Values estimated by a neural network for possibly hypothetical materials:

With ML-r²SCAN, we obtain for TiPbSiO$_5$ in P$\bar{1}$ (temperature: 300) a directionally averaged lattice thermal conductivity κ$_l$ at room temperature for a monoisotopic composition (Peierls–Boltzmann equation, r2SCAN) of 2.54 W/(m·K). Calculations on the (0001) surface of HfGeS3 in R-3 with ML-r²SCAN+rVV10 yield a valence band maximum below the vacuum level of 5.70 eV. With ML-HSE06+SOC, we obtain for the Ge/Ge$_{0.6875}$Si$_{0.3125}$ heterojunction, coherently strained to (001)-oriented In$_{0.125}$Al$_{0.875}$As (remark: this method failed a lab check) a valence band offset E$_v$(Ge) − E$_v$(Si$_{0.3125}$Ge$_{0.6875}$) of 0.18 eV. Calculations on V$_3$GdO$_9$ in P2$_1$/m with ML-r²SCAN+rVV10 yield a hole effective mass m$_h$* of 7.2 m0. With ML-r²SCAN+rVV10 with HSE06 band edges, we obtain for the rock-salt NdS(100)/cubic Si(111) interface, coincidence cell 2 (remark: this method failed a lab check; 4f levels left out) a barrier height Φ$_{Bn}$ of 0.71 eV. Calculations on a lithium-on-magnesium substitution in HfMgBaSe$_4$ in Pnma with ML-DD-RSH-CAM (remark: further charges may be stable) yield an ε(0/−) − E$_v$ of 0.15 eV. Calculations on VFeSrO$_5$ in C2/c (at 300 kelvin) with ML-r²SCAN+U yield a lattice thermal conductivity κ$_l$ in the absence of isotopic disorder of 2.70 W/(m·K). With ML-r²SCAN+rVV10, we obtain for the ordered CdAl$_2$SnAs$_{0.5}$P$_{3.5}$ (10$\bar{1}$) surface in Cm a surface energy per unit area of 0.96 J m-2. With ML-r²SCAN, we obtain for the Ca$_3$SbBO$_3$ (21$\bar{3}$0) surface in P6$_3$/mmc a valence band maximum below the vacuum level of 3.30 eV. Calculations on amorphous Fe53P18Ni29 with ML-r²SCAN (remark: a learned potential made the glass; the modulus is about 15% above a fully relaxed glass's) yield a Young modulus of 137 GPa. Calculations on the InP$_{0.875}$As$_{0.125}$/GaSb$_{0.5}$As$_{0.5}$ heterojunction, coherently strained to (110)-oriented GaAs with ML-HSE06+SOC (remark: this method failed a lab check) yield a valence band offset E$_v$(InAs$_{0.125}$P$_{0.875}$) − E$_v$(GaAs$_{0.5}$Sb$_{0.5}$) of -0.76 eV. Calculations on an iridium dopant on a phosphorus site (IrP) in monoclinic BiZnSr2P in P21/m with ML-HSE06 (remark: further charges may be stable) yield an ε(0/−) − E$_v$ of 0.34 eV. Calculations on Nb$_6$Al$_3$AuCs$_2$ in C2/c with ML-r²SCAN+rVV10 yield a bulk modulus of 37.3 GPa. Calculations on V$_3$TiN$_4$ in Pm$\bar{3}$m with ML-HSE06 yield a predicted band gap of 0.00 eV. With ML-HSE06, we obtain for UGaSr$_2$Te$_5$ in Cmc2$_1$ a predicted band gap of 0.62 eV. With ML-HSE06, we obtain for a chlorine-on-oxygen substitution in Bi$_2$BaB$_4$O$_{10}$ in P2$_1$/c (remark: further charges may be stable) an ε(+/0) − E$_v$ of 3.64 eV. Calculations on delta-ULu$_6$O$_{12}$ with ML-HSE06 yield a high-frequency dielectric constant ε$_∞$ of 3.95. With ML-r²SCAN+rVV10, we obtain for ML Sb$_2$Te$_3$ in contact with TaN(100) a work of separation without relaxation of 1.86 J m-2. With ML-r²SCAN+rVV10 with HSE06 band edges, we obtain for the tetragonal BaSrTi$_2$O$_6$(110) [perovskite (100)]/hexagonal CdS(10$\bar{1}$0) heterojunction a valence band offset E$_v$(BaSrTi$_2$O$_6$) − E$_v$(CdS) of -1.35 eV. With ML-r²SCAN+rVV10, we obtain for orthorhombic Cs$_2$S$_3$(010) on PbFCl-type NdOCl(001) (remark: this method failed a lab check) an interfacial work of separation of 0.26 J m-2. Calculations on Zn$_2$ScY$_3$O$_9$ in P$\bar{3}$m1 with ML-r²SCAN yield a predicted band gap of 0.00 eV. Calculations on Fr2KScF6 in Fm-3m with ML-HSE06 yield a predicted band gap of 8.83 eV. With ML-r²SCAN+rVV10, we obtain for two-layer TaNi$_2$Se$_3$ (remark: this method failed a lab check) a work of adhesion of 0.343 J m-2. With ML-r²SCAN+rVV10, we obtain for bilayer Na2Sn(OH)6 (remark: this method failed a lab check) a work of adhesion of 0.434 J m-2.